Surrogate-model predictions

AlF₃ (11-20) (R-3c)/Rb₂SnCl₆ (110) (Fm-3m) was studied in ML-predicted r2SCAN+rVV10, where its work of separation equals 0.55 J/m². Within ML-predicted r2SCAN+rVV10, I4/mmm TiH2(101) on I4/mcm Ta2Ni(211) is found to have a work of separation of 3.52 J/m². Within ML-predicted r2SCAN+rVV10, V₈N (100) (P4₂/mnm)/YNiSb (100) (F-43m) (remark: this method failed a lab check: work of separation) is found to have a work of separation of 3.03 J/m². Mg (0001) (P6₃/mmc)/DyH₂ (111) (Fm-3m) was studied in ML-predicted r2SCAN+rVV10, where its work of separation equals 1.05 J/m². PtSb (10-10) (P6₃/mmc)/KPrO₂ (10-14) (R-3m) was studied in ML-predicted r2SCAN+rVV10 (remark: this method failed a lab check: work of separation), where its work of separation equals 0.57 J/m². Within ML-predicted r2SCAN+rVV10, K (110) in contact with TiO₂ (101) (rutile structure) (remark: this method failed a lab check: a work of adhesion's change between two substrates) is found to have a work of separation of 0.92 J/m². Within ML-predicted r2SCAN+rVV10, TaRuSb (100) (F-43m)/GeTe (110) (Fm-3m) is found to have a work of separation of 1.82 J/m². Within ML-predicted r2SCAN+rVV10, P-3m1 PtSe2(0001) on R-3m Al4C3(0001) (remark: this method failed a lab check: work of separation) is found to have a work of separation of 0.44 J/m². Within ML-predicted r2SCAN+rVV10, HfB₂ (10-11) (P6/mmm)/MnAs (10-10) (P6₃/mmc) is found to have a work of separation of 2.08 J/m². Within ML-predicted r2SCAN+rVV10, LiPd (0001) (P-6m2)/BaCu₂O₂ (100) (I4₁/amd) (remark: this method failed a lab check: work of separation) is found to have a work of separation of 1.21 J/m². Mo₅Si₃ (110) (I4/mcm)/Zn₂PN₃ (100) (Cmc2₁) was studied in ML-predicted r2SCAN+rVV10 (remark: this method failed a lab check: work of separation), where its work of separation equals 1.94 J/m². Within ML-predicted r2SCAN+rVV10, W (100) (Im-3m)/PtTe (0001) (R-3m) is found to have a work of separation of 2.48 J/m². Within ML-predicted r2SCAN+rVV10, Hf (0001) (P6₃/mmc)/Ge₂As₂Te₅ (0001) (P-3m1) (remark: this method failed a lab check: work of separation) is found to have a work of separation of 2.09 J/m². ZnSiN₂ (010) (Pna2₁)/SrO₂ (001) (I4/mmm) was studied in ML-predicted r2SCAN+rVV10, where its work of separation equals 1.75 J/m². Ti (0001) (P6₃/mmc)/SrRuO₃ (100) (Pnma) was studied in ML-predicted r2SCAN+rVV10, where its work of separation equals 4.65 J/m². YSi₂ (10-10) (P6/mmm)/MgSiAs₂ (101) (I-42d) was studied in ML-predicted r2SCAN+rVV10 (remark: this method failed a lab check: work of separation), where its work of separation equals 0.98 J/m². Within ML-predicted r2SCAN+rVV10, Pm-3n Mo3Ga(110) on P63/mcm Sc5Ge3(10-10) is found to have a work of separation of 3.95 J/m². Ta₂C (0001) (P-3m1)/Cs₂GeF₆ (111) (Fm-3m) was studied in ML-predicted r2SCAN+rVV10 (remark: this method failed a lab check: work of separation), where its work of separation equals 0.53 J/m². Ta₃B₂ (100) (P4/mbm)/CuInS₂ (101) (I-42d) was studied in ML-predicted r2SCAN+rVV10 (remark: this method failed a lab check: work of separation), where its work of separation equals 2.77 J/m². Within ML-predicted r2SCAN+rVV10, HfO₂ (011) (Pbca)/BiGaO₃ (001) (Pcca) is found to have a work of separation of 1.66 J/m². Within ML-predicted r2SCAN+rVV10, GeO₂ (10-10) (P3₁21)/InGaN₂ (010) (Pmc2₁) [wurtzite (10-10)] is found to have a work of separation of 2.62 J/m². Within ML-predicted r2SCAN+rVV10, Ba₃P₂O₈ (0001) (R-3m)/GeSb₂Te₄ (0001) (R-3m) is found to have a work of separation of 0.25 J/m². Within ML-predicted r2SCAN+rVV10, Ti₃InN (110) (Pm-3m)/Ba₂PdF₆ (100) (Cmce) (remark: this method failed a lab check: work of separation) is found to have a work of separation of 2.15 J/m². V₂C (010) (Pbcn)/Co (111) (Fm-3m) was studied in ML-predicted r2SCAN+rVV10, where its work of separation equals 4.64 J/m².